Machine-learning estimates, not calculations

According to surrogate HSE, a beryllium interstitial next to a hydrogen interstitial in hexagonal gallium nitride has a binding energy of the complex for EF at the CBM (positive = bound) of 2.06 eV.
At the ML-HSE level, a manganese interstitial next to interstitial oxygen in monoclinic hafnium oxide shows a binding energy of the complex for (Mn_i–O_i)⁰ from Mn_i²⁺ + O_i²⁻ (positive = bound) of 1.59 eV.
According to ML-estimated HSE, sulfur substituting for nitrogen next to yttrium substituting for boron in c-boron nitride has a binding energy of the complex for neutral pair from neutral constituents (positive = bound) of 0.12 eV.
According to ML-estimated HSE, vacancy-assisted diffusion of substitutional zirconium on silicon sites in 3C-silicon carbide (q=-2) has a migration barrier of 4.12 eV.
At the ML-predicted HSE level, cadmium substituting for zirconium next to phosphorus substituting for zirconium in baddeleyite (zirconia) shows a binding energy of the complex for EF at midgap (positive = bound) of 0.95 eV.
According to ML-HSE, manganese substituting for aluminum next to a chlorine interstitial in wurtzite aluminum nitride (P6_3mc) (remark: shallow levels aren't counted) has a charge-state transition level (+/0) referenced to the VBM of 1.8 eV.
At the surrogate HSE level, Sc on Zn's site next to interstitial Co in ZnTe (F-43m) (remark: shallow levels aren't counted) shows a charge-state transition level (2+/0) referenced to the VBM of 1.55 eV.
At the surrogate HSE level, tungsten substituting for lanthanum next to an iron interstitial in rhombohedral perovskite lanthanum aluminate (remark: shallow levels aren't counted) shows a charge-state transition level (6+/5+) referenced to the VBM of 0.87 eV.
According to ML-estimated HSE, carbon interstitial migration in wurtzite zinc oxide (q=0) has a migration barrier of 1.63 eV.
According to ML-predicted HSE, chlorine substituting for nitrogen next to zirconium substituting for silicon in sinoite (disilicon dinitride oxide) has a binding energy of the complex for neutral pair from neutral constituents (positive = bound) of 0.99 eV.
According to ML-HSE, a substitutional antimony impurity next to a beryllium interstitial in c-silicon has a binding energy of the complex for (Sb_Si–Be_i)⁺ from Sb_Si⁺ + Be_i⁰ (positive = bound) of 0.37 eV.
At the ML-predicted HSE level, tellurium interstitial migration in zinc-blende gallium arsenide (q=+2) shows a migration barrier of 1.26 eV.
According to estimated HSE, a carbon interstitial next to a fluorine interstitial in rutile titanium dioxide has a binding energy of the complex for (C_i–F_i)⁺ from C_i²⁺ + F_i⁻ (positive = bound) of 0.54 eV.
At the ML-r²SCAN level, iron interstitial migration in diamond-cubic carbon (q=+2) shows a migration barrier of 1.86 eV.
According to ML-HSE, In on Ga's site next to P on Ga's site in beta-Ga2O3 (C2/m) (remark: shallow levels aren't counted) has a charge-state transition level (2+/0) referenced to the VBM of 3.67 eV.
At the ML-predicted HSE level, iron interstitial migration in ordered ferroelectric Hf0.5Zr0.5O2 (q=0) shows a migration barrier of 1.56 eV.